Machine-learning estimates, not calculations

| formula | functional | remark | work of interfacial separation [J/m²] |
|---|---|---|---|
| B1 CdO (100) covered by hexagonal Ru (0001) | surrogate r2SCAN+rVV10 | this method failed a lab check: work of separation | 1.95 |
| Pm-3m LaSn3(111) on Pm-3m TmIn3(111) | surrogate r2SCAN+rVV10 | - | 1.71 |